Surrogate-model predictions

At the ML-estimated HSE06 level, Ti at a Hf site beside a Nb_Hf substitution in monoclinic HfO2 (remark: shallow levels aren't counted) shows a ε(-1/-2) − E_V of 4.77 eV.
At the ML-predicted HSE06 level, one F atom in place of a host O atom as a nearest neighbour of P occupying one Al site in α-Al2O3 (remark: shallow levels aren't counted) shows a transition level below conduction band (-1/-3) of 1.35 eV.
According to estimated HSE06, vacancy-assisted In on Si sites (with V_Si), q = -2 in SiC (space group F-43m) (3C) has a diffusion barrier of 4.07 eV.